Predictions of a model fitted to DFT for possibly hypothetical materials.

[ML-r2SCAN] amorphous S66Nb23Ti8Bi3 oxide (remark: a learned potential made the glass): static dielectric constant ε_0 = 11.2
[ML-r2SCAN+rVV10 with HSE06 band edges] cubic Pt (100)/tetragonal Ga2AsP (001) [zincblende (100)] contact (remark: this method failed a lab check): electron Schottky barrier = 1.16 eV
[ML-r2SCAN+rVV10 with HSE06 band edges] InN (indium nitride) in No. 186, In_N, in the growth that favours it most (remark: further charges may be stable): defect formation enthalpy with the Fermi energy at midgap = 2.62 eV
[ML-r2SCAN with HSE06 band edges] Sr2NF (strontium nitride fluoride) in No. 227, C_N (remark: further charges may be stable): (+/0) thermodynamic transition level above the valence band edge = 1.09 eV